Estimated by a model fitted to DFT

formula, space group, case, method, remark, result
cubic InP, F-43m, N substituting for P paired with interstitial Co, ML-predicted HSE06, shallow levels aren't counted, +2/+1 thermodynamic level (from VBM) 0.25 eV
baddeleyite (ZrO2), -, Cl on O's site next to Mn on Zr's site, estimated HSE06, shallow levels aren't counted, position of the +2/+1 level above the VBM 0.79 eV
β-Ga2O3, -, complex of S occupying one O site and Sr occupying one Ga site at nearest-neighbour separation, ML-estimated HSE06, shallow levels aren't counted, transition level for +1/-1 relative to the VBM 2.16 eV
orthorhombic Si2N2O, -, 1NN complex of an extra Cu atom between lattice sites with Sn at a site normally held by Si, ML-HSE06, shallow levels aren't counted, -1/-3 charge-state transition energy above the VBM 6.26 eV
tetragonal SrTiO3, -, As in place of one Ti atom paired with a Li_Ti substitution, estimated HSE06, shallow levels aren't counted, "0/-2 level, VBM-referenced 1.06 eV"
"Hf0.5Zr0.5O2 in hafnia's polar orthorhombic form, with Hf and Zr in alternate (001) planes", -, Zn atom occupying a Hf site beside W on the Hf site, ML-HSE06, shallow levels aren't counted, ε(+2/+1) referenced to the valence band edge 0.76 eV
4H-SiC, -, nearest-neighbor pair of an oxygen atom at an interstitial site and silver in place of one silicon atom, ML-estimated HSE06, shallow levels aren't counted, ε(+1/0) above the valence band maximum 0.44 eV
rhombohedral LaAlO3, -, first-neighbour pair formed by S on the O sublattice and Si at a site normally held by Al, ML-predicted HSE06, shallow levels aren't counted, transition level above valence band (+3/+1) 1.37 eV
monoclinic HfO2, P21/c, nearest-neighbor pair of a Ni_i interstitial and Sc on the Hf site, estimated HSE06, shallow levels aren't counted, transition level above valence band (0/-1) 3.58 eV
c-Si, -, Al at a site normally held by Si in the first coordination shell of one Ag atom in place of a host Si atom, surrogate HSE06, shallow levels aren't counted, ε(+1/0) − E_V 0.11 eV
B1 MgO, -, V_Mg vacancy beside S substituting for O, ML-HSE06, shallow levels aren't counted, location of ε(+4/+2) above the valence band edge 0.61 eV
rutile GeO2, -, Sn_Ge-Te_O pair, ML-predicted HSE06, shallow levels aren't counted, location of ε(+2/+1) above the valence band edge 1.23 eV
θ-Al2O3, C2/m, O vacancy as a nearest neighbour of an extra Na atom between lattice sites, ML-predicted HSE06, shallow levels aren't counted, ε(0/-1) − E_V 6.5 eV
h-BN, -, substitutional P on the N site as a nearest neighbour of the C interstitial, ML-predicted HSE06, shallow levels aren't counted, energy of the -1/-2 transition above the valence band top 4.48 eV
wurtzite AlN, P63mc, nearest-neighbor pair of Mn replacing an Al atom and a Hf_Al substitution, estimated HSE06, shallow levels aren't counted, ε(0/-1) − E_V 5.14 eV
ceria (CeO2), Fm-3m, Sb at a site normally held by Ce with the La_Ce substitutional defect as its nearest neighbour, ML-estimated HSE06, shallow levels aren't counted, (+1/0) level measured from the valence band maximum 0.66 eV
zinc-blende GaP, -, substitutional Ca on the Ga site in the first coordination shell of an empty Ga lattice site, surrogate HSE06, shallow levels aren't counted, transition level above valence band (0/-1) 0.61 eV
bixbyite In2O3, Ia-3, Lu_In-F_i pair, estimated HSE06, shallow levels aren't counted, ε(+1/0) − E_V 0.17 eV
wurtzite GaN, P63mc, Sb at a site normally held by Ga with I substituting for N as its nearest neighbour, estimated HSE06, shallow levels aren't counted, energy of the +1/0 transition above the valence band top 3.19 eV
zinc-blende SiGe, F-43m, "S_Ge-Sb_Si complex, an ordered alloy", ML-predicted HSE06, shallow levels aren't counted, energy of the +1/0 transition above the valence band top 1.04 eV
bixbyite Y2O3, -, complex of substitutional carbon on the oxygen sublattice and hafnium in place of one yttrium atom, estimated HSE06, shallow levels aren't counted, +3/+2 thermodynamic level (from VBM) 2.65 eV
β-Si3N4, -, C_Si substitution next to Ga replacing a Si atom, ML-HSE06, shallow levels aren't counted, thermodynamic charge transition level (0/-1) from the valence band 1.24 eV
tungstenite (WS2), P63/mmc, Ga_W-Ga_W complex, ML-estimated HSE06, shallow levels aren't counted, -2/-3 ionization level above the VBM 1.03 eV
zircon (ZrSiO4), -, Ni_Si-Sc_Zr complex, ML-HSE06, shallow levels aren't counted, -2/-3 thermodynamic level (from VBM) 3.28 eV